# Properties predicted by machine learning for real and hypothetical materials (not calculations)

compound  space group  case  method  remark  result
Hf–B–Ti–O glass (24.6 at.% Hf, 4.8 at.% B, 4.8 at.% Ti and 65.9 at.% O)  -  -  ML-r²SCAN with HSE06's shift  a learned potential made the glass; this method failed a lab check  estimated Tauc gap 4.3 eV
Tl5Te2F  I4/mcm, tetragonal  -  ML-r²SCAN+rVV10  -  shear modulus 13 GPa
Fm-3m LaTe(100) on Fd-3m MgSc2S4(110)  -  -  ML-r²SCAN+rVV10 with HSE06 band edges  this method failed a lab check  electron barrier 0.0 eV
AlMnSbO6  P312, trigonal  -  ML-r²SCAN+U and HSE06  -  electronic permittivity 4.8
Fm-3m Xe(100) on P63/mmc InSe(0001)  -  -  ML-r²SCAN+rVV10 with HSE06 band edges  -  valence offset (film less substrate) -2.4 eV
interface of Al0.3125In0.6875As with Al0.4375In0.5625As on a (001) In0.125Ga0.875As substrate  -  -  ML-HSE06 with spin–orbit coupling  this method failed a lab check  electron barrier from the first layer into the second 0.2 eV
Hf0.7Be0.3O1.7 deposited on 4H-SiC  -  -  ML-r²SCAN with hybrid band edges  a learned potential made the glass; this method failed a lab check  electron barrier 1.1 eV
Si–Ca–Y–O–N glass (22.6 at.% Si, 11.3 at.% Ca, 9.6 at.% Y, 27.7 at.% O and 28.8 at.% N)  -  -  ML-r²SCAN+rVV10  a learned potential made the glass  formation energy -2.3 eV/atom
GdCo2Ge2  I4/mmm  neutral Co vacancy, Co-rich  ML-r²SCAN  -  formation energy 0.9 eV
Hf–Sc–O glass (27.6 at.% Hf, 6.9 at.% Sc and 65.5 at.% O)  -  -  ML-r²SCAN+rVV10  a learned potential made the glass  Young's modulus 149 GPa
C16H12K2O6  P21/c, monoclinic  point defect N_O  ML-r²SCAN+rVV10 with HSE06 band edges  further charges may be stable  transition level above valence band (+1/0) 0.4 eV
ordered Sr0.5Ca0.5Te0.5Se0.5  Pmmn, orthorhombic  -  ML-r²SCAN+rVV10  -  estimated band gap 2.1 eV
monolayer α-In2Se3 (octahedral In down) on Ir(111)  -  -  ML-r²SCAN+rVV10 with HSE06 band edges  this method failed a lab check  electron barrier -0.3 eV
LaOW  I41/acd  -  ML-HSE  -  estimated band gap 0.0 eV
AgFeSn2O6 (10-14)  R3, rhombohedral  -  ML-r²SCAN+rVV10  -  surface energy 1.3 J/m²
P21/m PbTi3O7(100) on Pm-3m KTaO3(100)  -  -  ML-r²SCAN+rVV10 with HSE06 band edges  -  valence offset (film less substrate) 1.0 eV
Tb2Ir2Sn  C2/c, monoclinic  point defect V_Ir[0], Ir-rich growth conditions  ML-r²SCAN  -  formation energy 1.7 eV
Tl10Br3ClF6  P-1  -  ML-r²SCAN+rVV10  -  mean electron effective mass 0.6 electron masses
Si–Al–Sr–O glass (18.5 at.% Si, 12.4 at.% Al, 6.8 at.% Sr and 62.3 at.% O)  -  -  ML-r²SCAN  a learned potential made the glass  estimated gap with tail states 4.4 eV
Mg2HgSe3  Cc, monoclinic  point defect Sr_Hg  ML-HSE  further charges may be stable  transition level above valence band (+1/0) 0.1 eV
Pnma PbBi2S4(001) on F-43m ScPtSb(100)  -  -  ML-r²SCAN+rVV10 with HSE06 band edges  -  valence offset (film less substrate) -1.8 eV
Sb6RuAl  Fmmm, orthorhombic  -  ML-r²SCAN  -  formation energy 0.0 eV per atom
amorphous Ge42As34Se24  -  -  ML-r²SCAN+rVV10  a learned potential made the glass  formation energy 0.0 eV/atom
GaAs0.625P0.375/AlAs0.875P0.125 on InSb(001)  -  -  ML-HSE06 with spin–orbit coupling  this method failed a lab check  hole barrier from the first layer into the second 0.4 eV